Machine-learning estimates, not calculations

ferroelectric orthorhombic HfO2, nearest-neighbor pair of Y in place of one Hf atom and P at an O site by surrogate HSE06 -> energy released by the reaction P_O(+1) + Y_Hf(-1) → P_O–Y_Hf(0) 0.33 eV